At the ML-r2SCAN+rVV10 with HSE06 band edges level, the Ni(111)/NaF(110) interface shows a barrier height ΦBn of 3.43 eV.